Estimates, from a fitted model

For each compound: ML-estimated C44 [GPa]; ML-estimated melting point [kelvin]; ML-estimated average volume per atom [Å³]
Pt(WS4)2: 22 1036 21.8
Al0.76Co6.32Sn0.04W0.88: 160 1539 11.58
Hf0.94Y0.06O1.909: 90 2643 11.49
I3Ni2: 10 842 27.5
ZrC0.492N0.328: 130 2928 13.72
SrSb3: 20 1024 31.3
Co2Ni: 90 1656 10.99
WSn2S6: 19 1097 22.2
NdGd2Ni2C: 27 1375 20.0
MgCu (No. 221): 52 1031 15.46
GdGa6 (No. 125): 38 921 19.35
Ca2.4Ba0.6Al2Si3O12: 90 1942 10.80
TlSrF3: 16 1026 19.28
EuTi0.79Nb0.21O3: 100 2070 12.22
Te0.5Ti0.5O2: 45 1236 13.04
MgCr3: 62 1512 14.00
Ca2Hg3Te3O12: 21 1130 15.07
EuTi0.93Nb0.07O3 (No. 221): 110 2157 12.03
CuPt3: 100 1625 14.22
HoV0.95Ta0.05O4: 49 2075 13.21
O0.8W0.2: 17 667 14.77
Cr0.18V0.82: 43 1925 13.42
AlS: 10 1374 20.9
CsRbCl2 (No. 225): 4.5 917 37.4